Surrogate-model predictions

1. P4₂/mnm MgSb₂O₆(001) on Cmcm InI(010): surrogate r2SCAN+rVV10 interfacial work of separation 1.6 J m-2
2. P6/mmm YGa₂(0001) on R3̄m KNdTe₂(0001): surrogate r2SCAN+rVV10 (remark: this method failed a lab check: work of separation) interfacial work of separation 0.5 J m-2
3. Pm3̄m FeRh(100) on Pnnm CaBr₂(100): surrogate r2SCAN+rVV10 (remark: this method failed a lab check: work of separation) interfacial work of separation 0.5 J m-2
4. Al-terminated 312 MAX-type Ti₃AlC₂(0001) covered by Ce(111): surrogate r2SCAN+rVV10 (remark: this method has passed no lab check, and failed one on pairs that react) interfacial work of separation 2.7 J m-2
5. Im3̄m Ta(100) on P4₂/mnm CoF₂(100): surrogate r2SCAN+rVV10 (remark: this method failed a lab check: work of separation) interfacial work of separation 2.4 J m-2
6. P6₃/mmc Ti₂AlC(0001) on Fm3̄m ZrO₂(111): surrogate r2SCAN+rVV10 (remark: this method failed a lab check: work of separation) interfacial work of separation 2.5 J m-2
7. P213 RhSi(100) on Cmcm TaB(010): surrogate r2SCAN+rVV10 interfacial work of separation 4.8 J m-2
8. P4/mmm K₂PdCl₄(100) on P4/nmm NdOCl(001): surrogate r2SCAN+rVV10 interfacial work of separation 0.1 J m-2
9. P6₃/mmc Hf(101̄0) on Pm3̄m TiRe(110): surrogate r2SCAN+rVV10 interfacial work of separation 4.6 J m-2
10. P6₃/mmc Hf(101̄1) on Pnma SrSnO₃(001): surrogate r2SCAN+rVV10 (remark: this method failed a lab check: work of separation) interfacial work of separation 4.5 J m-2
11. wolframite-type MgWO₄(010) covered by Be(0001): surrogate r2SCAN+rVV10 (remark: this method failed a lab check: a work of adhesion's change between two substrates) interfacial work of separation 0.5 J m-2
12. Im-3m Ta(100) on Pnma HfSi(210): surrogate r2SCAN+rVV10 interfacial work of separation 3.4 J m-2
13. Immm RbO(001) on Fm-3m LiI(100): surrogate r2SCAN+rVV10 interfacial work of separation 0.2 J m-2
14. P6₃/mmc Zr(101̄1) on P4̄3m Cu₃TaTe₄(100): surrogate r2SCAN+rVV10 (remark: this method failed a lab check: work of separation) interfacial work of separation 1.9 J m-2
15. Fd3̄m LaRu₂(110) on P6₃/mmc Ta₂GaC(0001): surrogate r2SCAN+rVV10 interfacial work of separation 4.7 J m-2
16. P6₃/mmc TiSe(101̄0) on I4/mcm W₅Si₃(100): surrogate r2SCAN+rVV10 interfacial work of separation 1.5 J m-2
17. VSi-terminated A15-type V₃Si(001) covered by Ir(001): surrogate r2SCAN+rVV10 (remark: this method has passed no lab check, and failed one on pairs that react) interfacial work of separation 6.1 J m-2
18. Pm3̄m TiTc(100) on C2/m TaSb₂(101̄): surrogate r2SCAN+rVV10 interfacial work of separation 2.7 J m-2
19. R3̄m Bi(011̄2) on P4/mmm MnIr(101): surrogate r2SCAN+rVV10 interfacial work of separation 2 J m-2
20. P-3m1 Ta2C(0001) on P42/m La2Pd2O5(110): surrogate r2SCAN+rVV10 (remark: this method failed a lab check: work of separation) interfacial work of separation 3.3 J m-2
21. NiAl(110) on SrF2(111) (fluorite structure): surrogate r2SCAN+rVV10 (remark: this method failed a lab check: a work of adhesion's change between two substrates) interfacial work of separation 0.5 J m-2
22. Pbcn FeAl₃Si₂(110) on Immm RbO(011): surrogate r2SCAN+rVV10 (remark: this method failed a lab check: work of separation) interfacial work of separation 0.4 J m-2
23. Cmcm SrSn(111) on Fm-3m Mg2Si(110): surrogate r2SCAN+rVV10 (remark: this method failed a lab check: work of separation) interfacial work of separation 1 J m-2
24. Fd-3m Pd13Te3(100) on Fm-3m KH(100): surrogate r2SCAN+rVV10 (remark: this method failed a lab check: work of separation) interfacial work of separation 1.2 J m-2